Machine-learning estimates, not calculations

HfO2 (Pca2_1), (Mg_Hf–Ni_i) defect complex | surrogate HSE06 (remark: shallow levels aren't counted) | charge-state transition level (-1/-2) referenced to the VBM: 3.8 eV
alpha-quartz SiO2, (F_O–Sb_Si) defect complex | ML-HSE06 (remark: shallow levels aren't counted) | charge-state transition level (0/-2) referenced to the VBM: 6.64 eV